{"formula": "Bi2PdMnO6", "sg": "C2/c", "xc": "ML-r2SCAN+U", "phonon free energy at 200 K [meV per atom]": 40.0}
{"formula": "Y₃Ti₅Mo₂N₁₀", "sg": "No. 194", "xc": "ML-DFT (r2SCAN)", "phonon free energy at 200 K [meV per atom]": 61.5}